Machine-learning estimates, not calculations

When C on N's site next to Sn on Al's site in wurtzite AlN (space group P63mc) is calculated with estimated HSE06, the energy gain upon C_N(-1) + Sn_Al(-1) → C_N–Sn_Al(-2) is -0.07 eV.
We ran surrogate HSE06 on a N_Si substitution next to a Na interstitial in silicon and found that its binding energy of the complex formed via N_Si(0) + Na_i(+1) → N_Si–Na_i(+1) is 0.31 eV.
When W on Ga's site next to interstitial Ga in wurtzite GaN is calculated with ML-estimated HSE06, the binding energy (positive if they attract) (Fermi level at the conduction band's bottom) is 2.19 eV.
When H at an interstitial site next to substitutional Ca on the Ga site in crystalline InGaZnO4, with Ga and Zn ordered in rows is calculated with surrogate HSE06, the binding energy of the complex formed via Ca_Ga(-1) + H_i(+1) → Ca_Ga–H_i(0) is 0.74 eV.
When F on C's site next to Sn on C's site in diamond is calculated with ML-HSE06, the fixed-charge binding energy (q = -1) is 4.83 eV.
We ran ML-HSE06 on C substituting for Te paired with a Li_Cd substitution in zinc-blende CdTe and found that its binding energy of the complex formed via C_Te(0) + Li_Cd(-1) → C_Te–Li_Cd(-1) is 0.24 eV.
When Si at a site normally held by O immediately neighbouring one N atom in place of a host O atom in monoclinic HfO2 (space group P21/c) is calculated with ML-predicted HSE06, the binding energy, neutral complex from neutral partners is 2.91 eV.
When a Li interstitial next to a Li atom at an interstitial site in wurtzite ZnO (space group P63mc) is calculated with ML-estimated HSE06, the fixed-charge binding energy for Li_i(+1) + Li_i(+1) → Li_i–Li_i(+2) is -0.32 eV.